Mg2TeS (Pna21) / ML-r²SCAN+rVV10 / average lattice thermal conductivity κ_L at 300 K without isotope scattering (Boltzmann transport equation, r2SCAN): 7.3 W m-1 K-1
Y11Nb3O24 (P1), temp. 300 K / ML-r²SCAN / phonon thermal conductivity of the isotopically pure crystal: 2.98 W m-1 K-1
AgCuIn2Te2S2 (C2), at 300 K / ML-r²SCAN+rVV10 / phonon thermal conductivity of the isotopically pure crystal: 1.60 W m-1 K-1
BaZnOSe (Cc), temp. 300 K / ML-r²SCAN / phonon thermal conductivity of the isotopically pure crystal: 2.17 W m-1 K-1
Ba9Sr3Ga8As16 (I-4m2), temp. 300 K / ML-r²SCAN+rVV10 / phonon thermal conductivity of the isotopically pure crystal: 1.01 W m-1 K-1
BaSrSi12N16O2 (Imm2), at 300 K / ML-r²SCAN / phonon thermal conductivity of the isotopically pure crystal: 9.0 W m-1 K-1
Al14CoTe14S8 (C2), at 300 K / ML-r²SCAN+rVV10 / phonon thermal conductivity of the isotopically pure crystal: 4.1 W m-1 K-1
NaLi2AlHgAs4 (C2) / ML-r²SCAN+rVV10 / average lattice thermal conductivity κ_L at 300 K without isotope scattering (Boltzmann transport equation, r2SCAN): 1.23 W m-1 K-1
CsAg2VSe3S (P1), at 300 K / ML-r²SCAN / phonon thermal conductivity of the isotopically pure crystal: 0.36 W m-1 K-1
BiInTe2 (Pnma) / ML-r²SCAN+rVV10 / average lattice thermal conductivity κ_L at 300 K without isotope scattering (Boltzmann transport equation, r2SCAN): 0.76 W m-1 K-1
Mg4BeSe5 (I-4), temperature: 300 / ML-r²SCAN+rVV10 / average lattice thermal conductivity κ_L at 300 K without isotope scattering (Boltzmann transport equation, r2SCAN): 17.7 W m-1 K-1
HfP2Se7 (C2/m), temp. 300 K / ML-r²SCAN+rVV10 / phonon thermal conductivity of the isotopically pure crystal: 1.06 W m-1 K-1
BaAc2NpPHN7 (Immm), temperature: 300 / ML-r²SCAN / average lattice thermal conductivity κ_L at 300 K without isotope scattering (Boltzmann transport equation, r2SCAN): 3.19 W m-1 K-1
Ba3Bi4B2Te12 (Cm), at 300 K / ML-r²SCAN / phonon thermal conductivity of the isotopically pure crystal: 0.45 W m-1 K-1
Gd2Se2Te (Fddd), temperature: 300 / ML-r²SCAN / average lattice thermal conductivity κ_L at 300 K without isotope scattering (Boltzmann transport equation, r2SCAN): 2.51 W m-1 K-1
VO2 (P4/ncc), at 300 K / ML-r²SCAN+U / phonon thermal conductivity of the isotopically pure crystal: 9.0 W m-1 K-1